Surrogate-model predictions

Task: estimate the ML-estimated HSE06 result for a complex of Al on the B site and a Cr interstitial in h-BN in P63/mmc (remark: shallow levels aren't counted).
Answer: transition level above valence band (0/-1) 4.63 eV

Q: What does ML-predicted r2SCAN give for Y_int [+3] in CaF2 (fluorite-type)?
A: The migration barrier is 2.97 eV.